Ca2Cu6GaSr(100) (P-4m2)
functional: ML-RPBE
adsorption energy of N by RPBE: -0.29 eV